ML estimates for known or invented materials (not calculations)

Calculations on Ga0.61Ge0.39 amorphous alloy with ML-r2SCAN+D3 (remark: a learned potential made the glass) yield an estimated gap without tail states of 1.6 eV. Calculations on a pair of Cu_S and S_Cu antisite defects in hexagonal Gd3CuSiS7 [P6_3] (charge: 0) with ML-r2SCAN+rVV10 yield an energy to exchange two nearby atoms of 3.9 eV. Calculations on rhombohedral Co8NaSe18 [R-3m] with ML-r2SCAN+rVV10 yield a formation energy of -0.3 eV per atom. With ML-r2SCAN, we obtain for cubic Ho3Ru3InGa8 [Pm-3m] a bulk modulus of 118 GPa. With ML-RPBE, we obtain for a hexagonal Zn3In5(0001) slab [P6_3/m] an adsorption energy of N by RPBE of 1.2 eV. With ML-r2SCAN, we obtain for a monoclinic Sr2SnSbAs(10-1) slab [P2_1/m] a surface energy of 0.4 J/m². Calculations on the SrF2(110)–Fe(110) interface with ML-r2SCAN+rVV10 with HSE06 band edges yield an electron barrier of 3.2 eV. With ML-HSE06 with spin–orbit coupling, we obtain for In0.375Ga0.625As/In0.625Ga0.375As0.125P0.875 on GaSb(001) (remark: this method failed a lab check) a hole barrier from the first layer into the second of 0.3 eV.